NaH4F5 (I41/a, #88); ML-r²SCAN shifted to the HSE06 gap; refractive index along the c axis at 589 nm 1.30